Estimated by a model fitted to DFT

crystal	functional	remark	work of separation [J/m²]
cubic BaSnO3(100) deposited on rhombohedral CuFeO2(01-12)	estimated r²SCAN+rVV10	-	2.07
Cmcm Hf3AlN(021) on R-3m CuAlO2(01-12)	estimated r²SCAN+rVV10	this method failed a lab check: work of separation	2.45
rhombohedral PdCoO2(01-15) deposited on trigonal Sb2Te(0001)	estimated r²SCAN+rVV10	-	1.79
orthorhombic Co2Si(100) deposited on cubic NaBr(110)	estimated r²SCAN+rVV10	this method failed a lab check: work of separation	0.78
Pm-3m VTc(111) on Cmcm ScGe(001)	estimated r²SCAN+rVV10	-	3.72
cubic Cu(111) deposited on cubic SrPd2(111)	estimated r²SCAN+rVV10	-	2.15
P-3m1 Ni2In3(0001) on Im-3m Li(110)	estimated r²SCAN+rVV10	-	2.11
monoclinic Co2Al9(101) deposited on cubic AcH2(111)	estimated r²SCAN+rVV10	-	1.67
Cu3Au(111) on TiSi2(001) (C49 structure)	estimated r²SCAN+rVV10	this method has passed no lab check, and failed one on pairs that react	2.82
cubic NbC(100) deposited on orthorhombic AuSn4(110)	estimated r²SCAN+rVV10	-	0.98
cubic AlSb(100) deposited on cubic NaF(100)	estimated r²SCAN+rVV10	-	0.48
cubic TbZn(111) deposited on cubic Li(100)	estimated r²SCAN+rVV10	-	1.49
cubic PtIn2(111) deposited on tetragonal CuAlS2(110)	estimated r²SCAN+rVV10	this method failed a lab check: work of separation	0.79
cubic Ir(100) deposited on cubic HfN(100)	estimated r²SCAN+rVV10	-	4.36
P4/mbm V3B2(201) on Fm-3m Cu(100)	estimated r²SCAN+rVV10	-	3.91
tetragonal Cu2CdSnS4(103) deposited on cubic AgCl(110)	estimated r²SCAN+rVV10	-	0.8
tetragonal IrO2(101) deposited on cubic PtIn2(111)	estimated r²SCAN+rVV10	-	1.57
P4/nmm HfSiS(001) on Im-3m Na(110)	estimated r²SCAN+rVV10	-	0.75
hexagonal ZrB2(0001) deposited on orthorhombic BaTiO3(010)	estimated r²SCAN+rVV10	this method failed a lab check: work of separation	2.44
V(110) on AlPO4(10−12) (berlinite structure)	estimated r²SCAN+rVV10	this method failed a lab check: a work of adhesion's change between two substrates	1.95
tetragonal Ni2B(101) deposited on orthorhombic Cr3C(001)	estimated r²SCAN+rVV10	-	5.27
cubic LiI(100) deposited on cubic TiCoSb(110)	estimated r²SCAN+rVV10	-	0.64
orthorhombic NiB(010) deposited on hexagonal MoP(10-11)	estimated r²SCAN+rVV10	-	3.44
cubic Pt(110) deposited on tetragonal TaNi2(001)	estimated r²SCAN+rVV10	-	5.05